Surrogate-model predictions

Crystal	Symmetry	Case	Functional	Result
α-quartz SiO2	P3221	Ge(Si)–Li(i) pair	ML-estimated HSE06	binding energy (positive = bound) for (Ge(Si)–Li(i))′ from Ge(Si)^× + Li(i)′ 2.65 eV
tetragonal SrTiO3	-	C(O)–Ga(Ti) pair	surrogate HSE06	binding energy (positive = bound) for (C(O)–Ga(Ti))′′ from C(O)′ + Ga(Ti)′ 0.18 eV
ZB GaAs	-	F(As)–Sn(Ga) pair	ML-HSE06	binding energy (positive = bound) for (F(As)–Sn(Ga))′ from F(As)′′ + Sn(Ga)^• 1.49 eV
diamond cubic Si	-	Ag(Si)–S(Si) pair	estimated HSE06	binding energy (positive = bound) for EF at the VBM 1.26 eV